A fitted model's guesses (not simulated directly)

1. ZnAl2Te3S (P1): ML-DFT (r2SCAN) isochoric specific heat capacity (298 K) 0.302 J/g·K
2. Sr2Si3O8 (P21/c): ML-DFT (r2SCAN) isochoric specific heat capacity (298 K) 0.559 J/g·K
3. YSe(SeH) (Pmn21): ML-DFT (r2SCAN) isochoric specific heat capacity (298 K) 0.343 J/g·K
4. Rb2EuSiO4 (P3121): ML-DFT (r2SCAN) isochoric specific heat capacity (298 K) 0.379 J/g·K